Properties predicted by machine learning for known or invented materials (not simulated directly)

[ML-r2SCAN with HSE06's shift] amorphous titanium aluminum oxide (Ti0.8Al0.2O1.9) (remark: a learned potential made the glass; this method failed a lab check): estimated Tauc gap = 4.05 eV
[ML-r2SCAN+U] SrCa7Mn6Cr2O23 [P1]: mean electron effective mass = 1.26 m_e
[ML-r2SCAN with hybrid band edges] interface between amorphous Y0.7Si0.3O1.41N0.16 and SiGe (remark: a learned potential made the glass; this method failed a lab check): electron barrier = 2.27 eV
[ML-r2SCAN with HSE06 band edges] Ru/α-Ga2O3 (0001) Schottky junction (remark: this method failed a lab check): electron barrier = 1.31 eV